Estimated by a model fitted to DFT

compound	space group	system	functional	remark	result
monoclinic HfO2	-	Ba at a Hf site paired with a Cu_Hf substitution	ML-estimated HSE06	shallow levels aren't counted	-1/-2 charge-state transition energy above the VBM 1.89 eV
beta-Ga2O3	-	nearest-neighbor pair of a H interstitial and P on the O site	ML-predicted HSE06	shallow levels aren't counted	E(+4/+2) − E_VBM 1.51 eV
wurtzite BeO	-	nearest-neighbor pair of germanium at a beryllium site and a Ga_Be substitution	ML-HSE06	shallow levels aren't counted	transition level above valence band (+1/-1) 6.91 eV
tetragonal SrTiO3	-	Ge-on-Ti substitution immediately neighbouring an interstitial Cr atom	ML-estimated HSE06	shallow levels aren't counted	transition level above valence band (+3/+2) 1.6 eV
SiGe, ordered as zinc blende (the real alloy is random)	-	one F atom in an interstitial position paired with the Cu interstitial at nearest-neighbour distance	estimated HSE06	shallow levels aren't counted	thermodynamic +2/0 level above the valence band 0.04 eV
hafnon, HfSiO4	-	Si at a site normally held by Hf paired with Cd substituting for Hf at nearest-neighbour distance	ML-HSE06	shallow levels aren't counted	ε(0/-1) − E_V 1.12 eV
Hf0.5Zr0.5O2 in hafnia's polar orthorhombic form, with Hf and Zr in alternate (001) planes	-	Te on O's site next to a vacancy of Hf	estimated HSE06	shallow levels aren't counted	thermodynamic charge transition level (-2/-4) from the valence band 3.2 eV
hexagonal La2O3	-	Ga on La's site next to Zr on La's site	ML-predicted HSE06	shallow levels aren't counted	ε(+1/-1) − E_V 4.29 eV
wurtzite GaN	P63mc	As on N's site next to Lu on Ga's site	estimated HSE06	shallow levels aren't counted	+1/0 level, VBM-referenced 0.61 eV
diamond cubic Si	Fd-3m	complex of the Sb_Si substitutional defect and Pd on the Si sublattice at nearest-neighbour separation	ML-estimated HSE06	shallow levels aren't counted	0/-1 charge-state transition energy above the VBM 1.01 eV
monoclinic ZrO2	-	C at a site normally held by O and the Be_i defect on neighbouring sites	ML-estimated HSE06	shallow levels aren't counted	(+8/+6) level measured from the valence band maximum 2.07 eV
wurtzite AlN	-	Ge at a site normally held by Al next to an interstitial Li atom	ML-predicted HSE06	shallow levels aren't counted	E(-1/-2) − E_VBM 5.58 eV